Mg₂InSbTe₂ [P3m1, No. 156], (011̄1) surface plane
functional: ML-r2SCAN+rVV10
ionization potential (IP): 5.13 eV

Sm₃Zr₃ScCu₆Ge₆ [I4/mmm, No. 139]
functional: ML-r²SCAN
remark: 4f levels left out
estimated E_gap: 0.00 eV

Bi (0001) on a ZrO₂ (001) (baddeleyite type) substrate
functional: ML-r2SCAN+rVV10
remark: this method failed a lab check
ideal work of separation (W_sep): 0.41 J m⁻²

HfPdCuIn [F4̄3m, No. 216]
functional: ML-r²SCAN
enthalpy of formation: -0.46 eV atom⁻¹

monolayer h-BN on IrO2(110)
functional: ML-r2SCAN+rVV10
Wad (unrelaxed): 0.70 J m⁻²

Al₃Sc (111) on a bixbyite-structured Sc₂O₃ (110) substrate
functional: ML-r2SCAN+rVV10
remark: this method failed a lab check
ideal work of separation (W_sep): 1.14 J m⁻²

a-Al₂O₃ with a MnTi metal gate
functional: ML-r²SCAN
remark: a learned potential made the glass; this method failed a lab check
metal gate effective work function: 3.68 eV

ZnClSe₃ [C2/m, No. 12], at a temperature of 300 K
functional: ML-r2SCAN+rVV10
lattice thermal conductivity κl in the absence of isotopic disorder: 1.12 W/(m K)

LaPt₄Cu [P6̄m2, No. 187]
functional: ML-r²SCAN
plasma frequency ωp: 4.08 eV

Cs₂Ga₂NpS₆ [C2/m, No. 12]
functional: ML-r²SCAN
electron effective mass m*: 10.4 m0

monolayer HfSe2 on Y(0001)
functional: ML-r2SCAN+rVV10 with HSE06 band edges
remark: this method failed a lab check
n-SBH: 0.17 eV

amorphous HfO₂-La₂O₃-TiO₂ (molar ratio 84.7:5.8:9.5)
functional: ML-r²SCAN
remark: a learned potential made the glass
static k value: 20.4